ML estimates for real and hypothetical materials (not simulated directly)

ML-r²SCAN gives In<sub>2</sub>Mn<sub>2</sub>Nb<sub>2</sub>Pd<sub>3</sub>Pt<sub>14</sub> in P4/mmm an absorptive part of the interband relative permittivity at 3 eV of 18.

ML-r²SCAN predicts that ErMg<sub>5</sub>Sn<sub>6</sub> in C2/m has an absorptive part of the interband relative permittivity at 3 eV of 16.

ML-r²SCAN predicts that Ag<sub>3</sub>Zn<sub>4</sub>Zr in Immm has an absorptive part of the interband relative permittivity at 3 eV of 13.

ML-r²SCAN predicts that Ca<sub>5</sub>Pd<sub>2</sub>Zn<sub>5</sub> in C2/m has an absorptive part of the interband relative permittivity at 3 eV of 5.0.

ML-r²SCAN predicts that Al<sub>2</sub>TiZr in P4/mmm has an absorptive part of the interband relative permittivity at 3 eV of 14.

ML-r²SCAN gives GaO<sub>3</sub>Y<sub>4</sub> in Pmm2 an absorptive part of the interband relative permittivity at 3 eV of 5.0.

ML-r²SCAN predicts that Mo<sub>2</sub>ORh in Pmm2 has an absorptive part of the interband relative permittivity at 3 eV of 26.

ML-r²SCAN gives AgHSc<sub>3</sub> in R-3c an absorptive part of the interband relative permittivity at 3 eV of 10.

ML-r²SCAN predicts that CaNb<sub>3</sub> in Fm-3m has an absorptive part of the interband relative permittivity at 3 eV of 15.

ML-r²SCAN gives Al<sub>2</sub>Mn<sub>2</sub>Pd<sub>5</sub>Ti<sub>5</sub> in P4/mmm an absorptive part of the interband relative permittivity at 3 eV of 17.

ML-r²SCAN gives AuNiPdZn in F-43m an absorptive part of the interband relative permittivity at 3 eV of 11.

ML-r2SCAN+rVV10 predicts that AgHfS<sub>3</sub>Sn in Pmma has an absorptive part of the interband relative permittivity at 3 eV of 8.

ML-r2SCAN+rVV10 predicts that Y2SnSe in I41/amd has an absorptive part of the interband relative permittivity at 3 eV of 10.

ML-r2SCAN+rVV10 predicts that PSbSe<sub>2</sub>Y<sub>4</sub> in P2/m has an absorptive part of the interband relative permittivity at 3 eV of 7.1.

ML-r2SCAN+rVV10 gives Sr2As in Fm-3m an absorptive part of the interband relative permittivity at 3 eV of 5.0.

ML-r²SCAN gives Ir10Be3Ga7 in P4mm an absorptive part of the interband relative permittivity at 3 eV of 13.